Surrogate-model predictions for known or invented materials (not calculations).

1. a-H0.49O0.33B0.18 (1.954 g/cm3): ML-r²SCAN+rVV10 (remark: a learned potential made the glass) formation energy relative to the pure elements -1.3 eV atom⁻¹
2. amorphous Si73Ga16Mn11 oxide: ML-r²SCAN+rVV10 (remark: a learned potential made the glass) formation energy relative to the pure elements -2.7 eV atom⁻¹
3. a-Sn0.55Al0.23Ga0.22Ox: ML-r²SCAN+rVV10 (remark: a learned potential made the glass) formation energy relative to the pure elements -2.1 eV atom⁻¹
4. a-In0.82Si0.09Zn0.09Ox: ML-r²SCAN+rVV10 (remark: a learned potential made the glass) formation energy relative to the pure elements -1.9 eV atom⁻¹
5. amorphous boron aluminum oxynitride (B0.96Al0.04O0.6N0.6): ML-r²SCAN+rVV10 (remark: a learned potential made the glass) formation energy relative to the pure elements -1.7 eV atom⁻¹
6. a-Sn0.48In0.33Si0.19Ox: ML-r²SCAN+rVV10 (remark: a learned potential made the glass) formation energy relative to the pure elements -2.0 eV atom⁻¹
7. a-Ge0.43Se0.35Sb0.22: ML-r²SCAN+rVV10 (remark: a learned potential made the glass) formation energy relative to the pure elements 0.0 eV atom⁻¹
8. amorphous W62B22Ta16: ML-r2SCAN (remark: a learned potential made the glass) formation energy relative to the pure elements 0.1 eV atom⁻¹
9. a-Ge0.47Ta0.2Se0.19S0.14: ML-r²SCAN+rVV10 (remark: a learned potential made the glass) formation energy relative to the pure elements -0.3 eV atom⁻¹
10. a-Ge0.44Se0.44Ti0.12: ML-r²SCAN+rVV10 (remark: a learned potential made the glass) formation energy relative to the pure elements -0.3 eV atom⁻¹
11. amorphous Zr77Al23 oxynitride with 40% N: ML-r²SCAN+rVV10 (remark: a learned potential made the glass) formation energy relative to the pure elements -2.7 eV atom⁻¹
12. a-Te0.59Ge0.19S0.17Ga0.05: ML-r²SCAN+rVV10 (remark: a learned potential made the glass) formation energy relative to the pure elements -0.1 eV atom⁻¹
13. amorphous Si39W25Ga23Sn13 oxide: ML-r²SCAN+rVV10 (remark: a learned potential made the glass) formation energy relative to the pure elements -2.3 eV atom⁻¹
14. Fe0.57Ni0.19P0.12W0.12 metallic glass: ML-r2SCAN (remark: a learned potential made the glass) formation energy relative to the pure elements 0.0 eV atom⁻¹
15. a-Sb0.45Se0.36Sn0.19: ML-r²SCAN+rVV10 (remark: a learned potential made the glass) formation energy relative to the pure elements -0.1 eV atom⁻¹
16. a-Hf0.58Zn0.19Ti0.12In0.11Ox: ML-r²SCAN+rVV10 (remark: a learned potential made the glass) formation energy relative to the pure elements -3.2 eV atom⁻¹
17. a-Sb0.44Te0.36Se0.2: ML-r²SCAN+rVV10 (remark: a learned potential made the glass) formation energy relative to the pure elements 0.0 eV atom⁻¹
18. a-Ga0.58Hf0.27Al0.12In0.03Ox: ML-r²SCAN+rVV10 (remark: a learned potential made the glass) formation energy relative to the pure elements -2.6 eV atom⁻¹
19. amorphous tungsten indium oxide (In/(W+In) = 0.37): ML-r²SCAN+rVV10 (remark: a learned potential made the glass) formation energy relative to the pure elements -2.1 eV atom⁻¹
20. a-Ge0.3Hf0.28Te0.26Se0.16: ML-r²SCAN+rVV10 (remark: a learned potential made the glass) formation energy relative to the pure elements -0.5 eV atom⁻¹
21. a-Te0.59Se0.37Sb0.04: ML-r²SCAN+rVV10 (remark: a learned potential made the glass) formation energy relative to the pure elements 0.1 eV atom⁻¹
22. amorphous aluminum gallium oxide (Ga/(Al+Ga) = 0.1): ML-r²SCAN+rVV10 (remark: a learned potential made the glass) formation energy relative to the pure elements -3.1 eV atom⁻¹
23. a-Te0.54Ga0.16Ge0.16Se0.14: ML-r²SCAN+rVV10 (remark: a learned potential made the glass) formation energy relative to the pure elements -0.1 eV atom⁻¹
24. a-As0.4Ge0.35Te0.25: ML-r²SCAN+rVV10 (remark: a learned potential made the glass) formation energy relative to the pure elements 0.1 eV atom⁻¹